# Learned estimates of DFT results (not first-principles results)

Fm-3m BaF2(110) on Pm-3m BaZrO3(100) by ML-r2SCAN+rVV10 with HSE06 band edges => barrier height for holes going from the film to the substrate -2.92 eV
Zr₁₅GeO₃₂ [I4̄2m], point defect Al_Zr by ML-r2SCAN with HSE06 band edges (remark: further charges may be stable) => ε(1+/0) − Ev 0.99 eV
Zr₈BCN₆ [P4₂/mmc] by ML-DFT (r2SCAN) => formation energy from the elements -1.69 eV per atom
MgLi₂B₆O₁₁ [C2/c] by ML-DFT (r2SCAN) => valence-band hole effective mass 8.0 m_0